Within ML-r²SCAN+rVV10, 65TeO2·23MgO·12ZrO2 glass (remark: a learned potential made the glass) is found to have a formation energy of -1.74 eV/atom.

La21Nb14Se21S44 glass was studied in ML-r²SCAN+rVV10 (remark: a learned potential made the glass), where its formation energy equals -1.46 eV/atom.